Predictions of a model fitted to DFT (not simulated directly)

We ran ML-r²SCAN on the (111) surface of Ti2VW (F-43m) and found that its WF is 3.5 eV. When β-Al1.25In0.25Ga0.5O3/β-AlIn0.25Ga0.75O3 on β-Al0.5In0.5GaO3(010) is calculated with an ML model of a dielectric-dependent hybrid + SOC (remark: this method failed a lab check), the conduction band lineup (β-AlIn0.25Ga0.75O3 measured from β-Al1.25In0.25Ga0.5O3) is -0.1 eV. When tetragonal HgCdTe2(112) [zincblende (110)] on top of fcc Cu(111), fit 4 is calculated with ML-r2SCAN+rVV10 (remark: this method failed a lab check), the interface separation energy is 1.4 J m⁻². When a Zr2Zn3Ga(0001) slab (R-3m) is calculated with ML-r²SCAN, the surface energy is 1.7 J m⁻². When a neutral La vacancy (VLa) in La4Mg3Al4Si6 (P4/nmm) (La-rich) is calculated with ML-r²SCAN, the formation energy is 3.3 eV. When Pb5AlTe4 (I4/mmm) is calculated with ML-PBEsol, the predicted band gap Eg is 0.0 eV. When C7H6Cl4N2O2 (Cc) is calculated with ML-r2SCAN+rVV10, the electron effective mass is 7 m_0. When Sc15Al50Rh12 (P63/mcm) is calculated with ML-r²SCAN, the bulk modulus B0 is 117 GPa. We ran ML-r²SCAN on the (32-51) surface of Cu12Ag6In (R-3) and found that its surface energy is 1.2 J m⁻². We ran ML-HSE06 + SOC on the InP0.5625As0.4375/InP heterojunction on a (001) In0.5Ga0.5As substrate (remark: this method failed a lab check) and found that its valence band lineup (InAs0.4375P0.5625 measured from InP) is 0.3 eV. We ran ML-r2SCAN+rVV10 on La6In3BiSe2 (C2/m) and found that its predicted band gap Eg is 0.0 eV. When an interstitial H atom (H_i) in ordered Hf0.75Zr0.25S2 (R-3m) is calculated with ML-r2SCAN+rVV10 with HSE06 band edges (remark: further charges may be stable), the (+/0) defect level above the top of the valence band is 1.7 eV. When CoTi2Ta3O12 (P-1) is calculated with ML-HSE06, the predicted band gap Eg is 1.6 eV. We ran ML-r²SCAN on K3Rb10Tl3Pd2F20 (P-3m1) (remark: without LO-TO splitting) and found that its ω_max(Γ) is 428 cm-1. When Co2MnGeO6 (R3) is calculated with ML-r2SCAN+U, the hole effective mass mh* is 4 m_0. When an interstitial P atom (P_i) in AlS (R3m) is calculated with an ML model of the study of a defect (r2SCAN+rVV10, against HSE06's band edges) (remark: further charges may be stable), the mid-gap defect formation energy in the most favourable chemical-potential limit is 2.4 eV. When amorphous As14Ag86 is calculated with ML-r2SCAN with HSE06's shift (remark: a learned potential made the glass; this method failed a lab check), the predicted Tauc gap energy ET is 1.8 eV. We ran ML-r2SCAN+rVV10 with HSE06 band edges on Ba(110) on LaScO3(001) (orthorhombic perovskite structure) and found that its n-type SBH is 1.3 eV. We ran ML-r2SCAN+rVV10 on amorphous GeO1.556N0.296 (remark: a learned potential made the glass) and found that its formation energy is -1.5 eV/atom. When Ba10Sr5F3 (P4/nmm) is calculated with ML-r²SCAN, the bulk modulus B0 is 14 GPa. We ran ML-HSE06 on Ag2(NO3)Cl (Pnma) and found that its ε∞ is 3.4. When a Ta3Se4(11-20) slab (P63/m) is calculated with ML-r²SCAN, the WF is 4.6 eV. When monolayer MoSi2N4 on NbS2 is calculated with ML-r2SCAN+rVV10 with HSE06 band edges (remark: this method failed a lab check), the n-type SBH is 2.0 eV. We ran ML-RPBE on a Li3DySb2(10-10) slab (P-3m1) and found that its S adsorption energy (RPBE) is -1.2 eV.